Machine-learning estimates, not calculations

1. Ibam V6Si5(110) on Im-3m Li(111): estimated r2SCAN+rVV10 work of separation 2.14 J/m²
2. Cmcm titanium disilicide (010) with a Fm$\bar{3}$m palladium(111) overlayer: estimated r2SCAN+rVV10 work of separation 4.37 J/m²
3. nickel monosilicide (111) covered by yttrium(0001): estimated r2SCAN+rVV10 (remark: this method has passed no lab check, and failed one on pairs that react) work of separation 3.42 J/m²
4. divanadium carbide (110) covered by ruthenium aluminide (110): estimated r2SCAN+rVV10 (remark: this method has passed no lab check, and failed one on pairs that react) work of separation 4.38 J/m²
5. R$\bar{3}$c lanthanum aluminate (0001) with a P6$_3$/mmc ruthenium(10$\bar{1}$1) overlayer: estimated r2SCAN+rVV10 (remark: this method failed a lab check: work of separation) work of separation 1.24 J/m²
6. Pna2$_1$ bismuth indate (100) with a Pnma neodymium scandate (100) overlayer: estimated r2SCAN+rVV10 work of separation 2.57 J/m²
7. I4/mmm Ca$_4$P$_2$O(001) with a P$\bar{6}$m2 tantalum nitride (10$\bar{1}$0) overlayer: estimated r2SCAN+rVV10 (remark: this method failed a lab check: work of separation) work of separation 1.43 J/m²
8. Pm-3m NdCd(110) on R-3c LaCuO3(01-12): estimated r2SCAN+rVV10 work of separation 5.43 J/m²
9. Immm RbO(001) with an I$\bar{4}$ trinickel phosphide (100) overlayer: estimated r2SCAN+rVV10 (remark: this method failed a lab check: work of separation) work of separation 0.53 J/m²
10. Fm$\bar{3}$m gold(110) with a Pbam Ru$_5$Si$_3$(010) overlayer: estimated r2SCAN+rVV10 work of separation 3.1 J/m²
11. I4/mmm Mn2Au(001) on P63/mmc Nb2AlC(10-10): estimated r2SCAN+rVV10 work of separation 2.79 J/m²
12. R$\bar{3}$m SmSI(0001) with an I4/mmm La$_2$BiO$_2$(101) overlayer: estimated r2SCAN+rVV10 (remark: this method failed a lab check: work of separation) work of separation 0.64 J/m²
13. F$\bar{4}$3m gallium antimonide (100) with a Pnma iron carbide (110) overlayer: estimated r2SCAN+rVV10 (remark: this method failed a lab check: work of separation) work of separation 2.12 J/m²
14. P4$_2$/mnm germanium dioxide (110) with a Fm$\bar{3}$m Co$_2$FeAl(110) overlayer: estimated r2SCAN+rVV10 (remark: this method failed a lab check: work of separation) work of separation 1.63 J/m²
15. C2/m CuAl(11$\bar{2}$) with a P6$_3$/mmc cobalt(0001) overlayer: estimated r2SCAN+rVV10 work of separation 3.37 J/m²
16. R$\bar{3}$c gallium fluoride (01$\bar{1}$2) with a P$\bar{3}$m1 MgO$_2$H$_2$(0001) overlayer: estimated r2SCAN+rVV10 work of separation 0.44 J/m²
17. R$\bar{3}$c gallium fluoride (01$\bar{1}$2) with a R$\bar{3}$c indium borate (10$\bar{1}$1) overlayer: estimated r2SCAN+rVV10 work of separation 1.04 J/m²
18. Pm$\bar{3}$m trinickel silicide (110) with a Fm$\bar{3}$m lanthanum monosulfide (100) overlayer: estimated r2SCAN+rVV10 work of separation 2.59 J/m²
19. Pn$\bar{3}$m cuprous oxide (110) with a Fm$\bar{3}$m strontium oxide (100) overlayer: estimated r2SCAN+rVV10 work of separation 1.55 J/m²
20. C2/c Ba$_2$ZnO$_3$(001) with a Fm$\bar{3}$m terbium arsenide (100) overlayer: estimated r2SCAN+rVV10 (remark: this method failed a lab check: work of separation) work of separation 0.97 J/m²
21. Cmce Ga(001) on I41/amd TiO2(112): estimated r2SCAN+rVV10 (remark: this method failed a lab check: work of separation) work of separation 0.47 J/m²
22. Cmcm zirconium digermanide (021) with a Pnma platinum monogermanide (001) overlayer: estimated r2SCAN+rVV10 work of separation 2.07 J/m²
23. Fd$\bar{3}$m TiW(100) [bcc (100)] with a Pm$\bar{3}$n tungsten(100) overlayer: estimated r2SCAN+rVV10 work of separation 5.2 J/m²
24. Pna2$_1$ zinc silicon nitride (010) with a Pnna GeAsSe(001) overlayer: estimated r2SCAN+rVV10 work of separation 0.65 J/m²